Task: estimate the ML-r²SCAN+D3 result for glassy Ga6Ge45Se49 (at.%) (remark: a learned potential made the glass).
Answer: per-atom formation energy -0.2 eV atom⁻¹